Estimates, from a fitted model

Columns: ML-estimated refractive index; ML-estimated bulk modulus [GPa]
Co0.098Mn0.882Fe0.01Sn0.97Mo0.04B2O6 is 1.86, 154
Cl12 Cu3 I2 is 2.08, 13.9
I6 Na2 Te1 is 2.61, 14.1
BaMnTa0.06Sb0.94F (P4/nmm, No. 129) is 2.74, 45.4
Ca0.405Cd0.0134Sr0.3226Cu0.259F2 is 1.45, 74
Ba1 O9 S2 Sr2 is 1.66, 64
LaInS3 is 2.81, 72
Cd2 In4 S9 Tl2 is 2.64, 41.3
Br6 Rb3 Sm1 is 1.64, 12.7
O27 P6 Sc8 is 1.85, 167
Be0.9Zn0.1O is 1.73, 199
Mg3 S7 Si1 Zn2 is 2.20, 61
Cd9 Nd2 P8 is 4.03, 62
CuH2CBrO3 is 1.77, 24.5
K6 O10 S1 Sn4 is 1.77, 55
K2PtF5.6Br0.4 is 1.57, 26.1